Am₂P₃I₁₀ exhibits an ML-estimated energy of formation of -0.68 eV/atom.
material=U0.25W0.75H6C2O9, property=ML-estimated volume per atom, value=10.88 Å³